Crystal & Symmetry & Case & Functional & Remark & ε(0/+) − E$_v$ [eV] \\
\hline
cubic BiRhS & P2$_1$3 & chlorine-on-sulfur substitution (Cl$_{\mathrm{S}}$) & ML-r2SCAN with HSE06 band edges & further charges may be stable & 0.9 \\
rhombohedral AuOF & R$\bar{3}$ & thulium-on-gold substitution (Tm$_{\mathrm{Au}}$) & ML-r2SCAN with HSE06 band edges & further charges may be stable; 4f levels left out & 0.7 \\
N16H6O8Pb2 & C2/m & O vacancy & ML-HSE06 & further charges may be stable & 1.2 \\
CdMg3Te4 & P-43m & interstitial Te & ML-HSE06 & further charges may be stable & 0.5 \\